KNaPbO3 (space group Pna21), at 300 K | ML-DFT (r2SCAN) | lattice thermal diffusivity 0.74 mm²/s
BaCa3Te4 (space group Cmmm), at 300 K | ML-r2SCAN+rVV10 | lattice thermal diffusivity 4.2 mm²/s
Be₂SiGeSbAs₃ (space group Cm, No. 8), at 300 K | ML-DFT (r2SCAN) | lattice thermal diffusivity 30.6 mm²/s
Nd2Sn2O7 (space group Fd-3m), at 300 K | ML-DFT (r2SCAN) | lattice thermal diffusivity 2.46 mm²/s
CdBeO2 (space group Pmmn), at 300 K | ML-DFT (r2SCAN) | lattice thermal diffusivity 3.03 mm²/s
Ca₂ZnMoN₄ (space group I4̄2m, No. 121), at 300 K | ML-DFT (r2SCAN) | lattice thermal diffusivity 3.56 mm²/s
Li₂MnF₅ (space group P4/mmm, No. 123), at 300 K | ML-r2SCAN+U | lattice thermal diffusivity 0.92 mm²/s
Mg₂FeNb₂O₈ (space group Pm, No. 6), at 300 K | ML-r2SCAN+U | lattice thermal diffusivity 1.67 mm²/s
InGa₃S₅ (space group R32, No. 155), at 300 K | ML-r2SCAN+rVV10 | lattice thermal diffusivity 0.67 mm²/s
RhMg₁₄AlO₁₆ (space group P4/mmm, No. 123), at 300 K | ML-DFT (r2SCAN) | lattice thermal diffusivity 6.4 mm²/s
BaZr₃Zn₂P₃S₁₅ (space group Imma, No. 74), at 300 K | ML-r2SCAN+U | lattice thermal diffusivity 0.65 mm²/s
Mg5SeS4 (space group Ima2), at 300 K | ML-DFT (r2SCAN) | lattice thermal diffusivity 9.4 mm²/s
MgZn₂NiO₄ (space group Cmcm, No. 63), at 300 K | ML-DFT (r2SCAN) | lattice thermal diffusivity 2.98 mm²/s
Li₂AgO₂ (space group Immm, No. 71), at 300 K | ML-DFT (r2SCAN) | lattice thermal diffusivity 4.1 mm²/s
N2AlO6 (space group P42/mnm), at 300 K | ML-r2SCAN+U | lattice thermal diffusivity 2.59 mm²/s
Pb₂BiAcTe₂S₃ (space group Pmmn, No. 59), at 300 K | ML-r2SCAN+rVV10 | lattice thermal diffusivity 0.74 mm²/s
RbBeScS₃ (space group P3m1, No. 156), at 300 K | ML-DFT (r2SCAN) | lattice thermal diffusivity 2.60 mm²/s
NaCeO₂ (space group P2₁/c, No. 14), at 300 K | ML-r2SCAN+U | lattice thermal diffusivity 1.32 mm²/s
HfGeSe4 (space group C2/m), at 300 K | ML-r2SCAN+rVV10 | lattice thermal diffusivity 2.19 mm²/s
CaZn₄O₅ (space group P3m1, No. 156), at 300 K | ML-DFT (r2SCAN) | lattice thermal diffusivity 4.6 mm²/s
RbAg7Co2O6 (space group C2/m), at 300 K | ML-r2SCAN+U | lattice thermal diffusivity 0.40 mm²/s
MgCdS2 (space group I-42d), at 300 K | ML-DFT (r2SCAN) | lattice thermal diffusivity 5.0 mm²/s
Mg₂Al₃CrS₈ (space group R3̄m, No. 166), at 300 K | ML-r2SCAN+rVV10 | lattice thermal diffusivity 6.6 mm²/s
HgZnO₂ (space group Pna2₁, No. 33), at 300 K | ML-DFT (r2SCAN) | lattice thermal diffusivity 1.14 mm²/s
PtUO₄ (space group Pbcn, No. 60), at 300 K | ML-r2SCAN+U | lattice thermal diffusivity 3.28 mm²/s
Ba₃HfC₂O₉ (space group P3̄m1, No. 164), at 300 K | ML-r2SCAN+U | lattice thermal diffusivity 1.10 mm²/s
CaBe3O4 (space group P-62c), at 300 K | ML-DFT (r2SCAN) | lattice thermal diffusivity 3.87 mm²/s
MgHfN₂ (space group I4₁/amd, No. 141), at 300 K | ML-DFT (r2SCAN) | lattice thermal diffusivity 6.0 mm²/s
CoGaBiO₄ (space group P4₁, No. 76), at 300 K | ML-r2SCAN+U | lattice thermal diffusivity 1.58 mm²/s
Ba₃CaAs₂S₇ (space group P1̄, No. 2), at 300 K | ML-r2SCAN+rVV10 | lattice thermal diffusivity 0.63 mm²/s
Ca₂HfSe₄ (space group Cmmm, No. 65), at 300 K | ML-DFT (r2SCAN) | lattice thermal diffusivity 2.88 mm²/s
KNa₇Co₂Se₆ (space group C2/m, No. 12), at 300 K | ML-r2SCAN+U | lattice thermal diffusivity 0.53 mm²/s